* NiSi₃P₃ (space group P2₁): ML-HSE06 hybrid DFT estimated energy gap 0.00 eV
* Ba₂PaP₃ (space group C2/m): ML-HSE06 hybrid DFT estimated energy gap 1.22 eV